ML-r²SCAN+rVV10 with HSE06 band edges predicts that Pnma LaRhO3(001) on P21/c NdSe2(100) (remark: 4f levels left out) has a VBO (film − the substrate) of -1.07 eV.
ML-r²SCAN+rVV10 with HSE06 band edges gives a rhombohedral copper aluminum oxide (01-12)/tetragonal AlInP2 (112) [zincblende (110)] heterostructure, coincidence cell 2 a VBO (film − the substrate) of -0.64 eV.
ML-r²SCAN+rVV10 with HSE06 band edges predicts that P4/nmm NaMgAs(001) on Cc Ga2Se3(010) has a VBO (film − the substrate) of 0.77 eV.
ML-r²SCAN+rVV10 with HSE06 band edges predicts that a bixbyite gadolinium oxide (110)/rhombohedral yttrium oxyfluoride (0001) heterostructure (remark: 4f levels left out) has a VBO (film − the substrate) of 0.79 eV.
ML-r²SCAN+rVV10 with HSE06 band edges predicts that an orthorhombic Sr2SnS4 (010)/tetragonal AlInAs2 (100) [zincblende (110)] heterostructure has a VBO (film − the substrate) of -1.61 eV.
ML-r²SCAN+rVV10 with HSE06 band edges gives P63mc ZnS(0001)A [4H polytype] on P41212 SiO2(101) a VBO (film − the substrate) of 2.42 eV.
ML-r²SCAN+rVV10 with HSE06 band edges predicts that P21/c Ag2SiS3(001) on P63/mmc WSe2(0001) has a VBO (film − the substrate) of -0.62 eV.
ML-r²SCAN+rVV10 with HSE06 band edges gives a cubic beryllium sulfide (110)/silicon carbide (110) [F-43m] heterostructure a VBO (film − the substrate) of -0.52 eV.
ML-r²SCAN+rVV10 with HSE06 band edges gives a trigonal selenium (10-10)/monoclinic bismuth diselenide (100) heterostructure a VBO (film − the substrate) of -0.01 eV.
ML-r²SCAN+rVV10 with HSE06 band edges gives a cubic ScPtSb (110)/cubic zirconia (110) heterostructure a VBO (film − the substrate) of 4.08 eV.
ML-r²SCAN+rVV10 with HSE06 band edges gives an orthorhombic zinc monoantimonide (100)/cubic antiperovskite Sr3BiN (100) heterostructure a VBO (film − the substrate) of -0.21 eV.
ML-r²SCAN+rVV10 with HSE06 band edges gives a mullite-type Bi2Al4O9 (010)/orthorhombic antimony trisulfide (100) heterostructure a VBO (film − the substrate) of -1.29 eV.
ML-r²SCAN+rVV10 with HSE06 band edges predicts that Fm-3m SrCl2(111) on F-43m CdTe(110) has a VBO (film − the substrate) of -2.74 eV.
ML-r²SCAN+rVV10 with HSE06 band edges gives an orthorhombic ruthenium diphosphide (010)/cubic rubidium oxide (110) heterostructure, coincidence cell 3 a VBO (film − the substrate) of -0.04 eV.
ML-r²SCAN+rVV10 with HSE06 band edges predicts that Cc Cu2SiS3(010) on P63/mmc MoSe2(0001) has a VBO (film − the substrate) of -0.66 eV.
ML-r²SCAN+rVV10 with HSE06 band edges predicts that a cubic strontium fluoride (111)/tetragonal Ba3TiS5 (001) heterostructure has a VBO (film − the substrate) of -5.40 eV.